Properties predicted by machine learning

formula & symmetry & functional & result \\
\hline
SrMnSi$_3$ & I4mm & ML-r2SCAN meta-GGA & states at Fermi level 0.376 per eV per atom \\
Y$_3$Al$_2$Ge$_4$ & C2/m & ML-r2SCAN meta-GGA & absorption of a small sphere in water (400 to 700 nm) 12.4 μm²/μm³ \\
Na$_3$Ra$_3$GaP$_4$ & P6$_3$mc & ML-r2SCAN meta-GGA & zero point energy 26.3 meV/atom \\
Cu$_{13}$P$_2$ & P-1 & ML-r2SCAN meta-GGA & interband ε2 (1 eV) 43.4 \\
SrMgCoF6 & P-31c & ML-r²SCAN+U shifted to the HSE06 gap & refractive index at 589 nm (across c) 1.43 \\
CaPdZn2 & Cmcm & ML-r2SCAN meta-GGA & resistivity times mean free path along best axis 10.4 ×10⁻¹⁶ Ω m² \\
Hf$_6$RuMn$_2$ & P-62m & ML-r2SCAN meta-GGA & interband ε2 (2 eV) 20.8 \\
SrPdGaSn & P-3m1 & ML-r2SCAN meta-GGA & Young's modulus 67 GPa \\